{"compound": "Cu2B3Ga", "space_group": "P-3m1", "method": "ML-r2SCAN, from the Fermi surface", "directionally averaged Drude plasma energy [eV]": 5.67}
{"compound": "Co₃V₂Se₃", "space_group": "P4/m", "method": "ML-r2SCAN+rVV10", "heat of formation [eV per atom]": -0.40}